Predictions of a model fitted to DFT (not calculations)

ML-r2SCAN predicts that hexagonal Mn<sub>3</sub>GaS<sub>2</sub> [No. 194] has a modulus of elasticity in shear of 30 GPa.

ML-r2SCAN+rVV10 predicts that amorphous Ta85Zr11Si4 oxide (remark: a learned potential made the glass) has an elastic modulus (E) of 93 GPa.

ML-r2SCAN and HSE06 predicts that monoclinic Ba<sub>6</sub>Ti<sub>2</sub>Ru<sub>3</sub>F<sub>28</sub> [No. 12] has a static k value of 9.

ML-r2SCAN predicts that a SnV gate electrode on a-HfSiO<sub>4</sub> (remark: a learned potential made the glass; this method failed a lab check) has an effective gate work function φ<sub>m</sub>,eff of 4.5 eV.

ML-r2SCAN predicts that melt-quenched amorphous S<sub>45</sub>Si<sub>27</sub>Ge<sub>16</sub>Se<sub>12</sub> (remark: a learned potential made the glass) has a DC dielectric constant of 8.

ML-r2SCAN predicts that a (001) slab of tetragonal CaGa<sub>2</sub>SnP<sub>4</sub> [No. 121] has a CO adsorption energy using the regularized-restored SCAN (r²SCAN) functional of -0.5 eV.

ML-r2SCAN with HSE06's shift predicts that amorphous Bi58Ta42 oxide (remark: a learned potential made the glass; this method failed a lab check) has a predicted band gap energy by the Tauc method of 3.8 eV.

ML-PBEsol predicts that tetragonal GeCu<sub>4</sub> [No. 87] has a resistivity ρ at 300 K of 6 μΩ-cm.

ML-r2SCAN predicts that monoclinic InZn<sub>3</sub>Hf<sub>3</sub>F<sub>21</sub> [No. 14] (remark: without LO-TO splitting) has a maximum zone-center phonon frequency (no LO-TO splitting) of 652 1/cm.

ML-r2SCAN+rVV10 gives rhombohedral YAgO<sub>2</sub> [No. 166] an effective mass (holes) of 1.7 m0.

ML-r2SCAN+rVV10 with HSE06 band edges predicts that Pa(110) deposited on GeSe(001), fit 2 (remark: this method failed a lab check) has an n-type barrier height of 0.7 eV.

ML-r2SCAN+U predicts that HgOF [C2] has a predicted E<sub>g</sub> of 1.4 eV.